Machine-learning estimates, not calculations

ML-predicted r2SCAN+rVV10 predicts that RhSi(111) on an AgScO2(0001) substrate (remark: this method failed a lab check: work of separation) has a work of separation of 2.71 J m⁻². ML-predicted r2SCAN+rVV10 predicts that Al(110) on a BaO(100) substrate (remark: this method failed a lab check: work of separation) has a work of separation of 0.81 J m⁻². ML-predicted r2SCAN+rVV10 gives P21/c Co2Al9(001) on Pm-3m SrTiO3(100) (remark: this method failed a lab check: work of separation) a work of separation of 2.24 J m⁻². ML-predicted r2SCAN+rVV10 gives PtGe2(110) on a TmAu(110) substrate a work of separation of 2.44 J m⁻². ML-predicted r2SCAN+rVV10 gives LaMg3(111) on a RbLuO2(0001) substrate (remark: this method failed a lab check: work of separation) a work of separation of 0.24 J m⁻². ML-predicted r2SCAN+rVV10 predicts that MgB2(0001) on a NiAl(111) substrate has a work of separation of 4.08 J m⁻². ML-predicted r2SCAN+rVV10 gives I41/amd NbBO4(100) on I-42m Cu2ZnGeSe4(101) a work of separation of 0.43 J m⁻². ML-predicted r2SCAN+rVV10 predicts that RuAl(110) on Si-ended Ti3SiC2(0001) (312 MAX structure) (remark: this method has passed no lab check, and failed one on pairs that react) has a work of separation of 4.51 J m⁻². ML-predicted r2SCAN+rVV10 gives I-42m Cu2CdSnTe4(101) on P42/mnm GeO2(110) a work of separation of 0.51 J m⁻². ML-predicted r2SCAN+rVV10 gives P-31m SrSb2O6(11-20) on Pnma Sr2Si(100) a work of separation of 2.24 J m⁻². ML-predicted r2SCAN+rVV10 gives Pb(001) on ZnF2(100) (rutile structure) (remark: this method has passed no lab check, and failed one on pairs that react) a work of separation of 0.39 J m⁻². ML-predicted r2SCAN+rVV10 gives CuAl2(101) on a Pd3Te2(010) substrate a work of separation of 2.5 J m⁻². ML-predicted r2SCAN+rVV10 gives LuIr2(111) on a ZnSiO3(100) substrate (remark: this method failed a lab check: work of separation) a work of separation of 3.44 J m⁻². ML-predicted r2SCAN+rVV10 predicts that SiTe2(01-11) on a tetragonal MoO2(101) substrate has a work of separation of 1.14 J m⁻². ML-predicted r2SCAN+rVV10 gives RuAl(110) on ZnTiO3(10−14) (ilmenite structure) (remark: this method failed a lab check: a work of adhesion's change between two substrates) a work of separation of 1.69 J m⁻². ML-predicted r2SCAN+rVV10 predicts that P42/mnm V8N(100) on Ia-3 In2O3(110) (remark: this method failed a lab check: work of separation) has a work of separation of 3.99 J m⁻². ML-predicted r2SCAN+rVV10 gives P6/mmm TaB2(10-11) on Pm-3m Sc3InN(110) a work of separation of 2.41 J m⁻². ML-predicted r2SCAN+rVV10 predicts that ScPd3(100) on a NiTe2(0001) substrate has a work of separation of 2.06 J m⁻². ML-predicted r2SCAN+rVV10 predicts that ZrTe3(001) on a KrF2(101) substrate (remark: this method failed a lab check: work of separation) has a work of separation of 0.3 J m⁻². ML-predicted r2SCAN+rVV10 gives Fm-3m NdS(100) on Fm-3m ScB12(100) a work of separation of 1.94 J m⁻². ML-predicted r2SCAN+rVV10 predicts that Mo3Al2C(110) on a ZrGeTe4(010) substrate (remark: this method failed a lab check: work of separation) has a work of separation of 1.24 J m⁻². ML-predicted r2SCAN+rVV10 predicts that AuSn(10-11) on an YbSi2(11-20) substrate has a work of separation of 1.75 J m⁻². ML-predicted r2SCAN+rVV10 predicts that hexagonal GaN(11-20) on a CuBSe2(101) substrate has a work of separation of 0.99 J m⁻². ML-predicted r2SCAN+rVV10 gives I4/mcm Hf2Si(001) on R32 Ni3Se2(10-11) a work of separation of 3.45 J m⁻².